ML estimates (not calculations)

CaYAgZn (P4mm) by ML-r2SCAN meta-GGA → plasmonic quality −ε1/ε2 at 633 nm 0.67
As2Au3CuSn2 (P3m1) by ML-r2SCAN meta-GGA → plasmonic quality −ε1/ε2 at 633 nm 0.48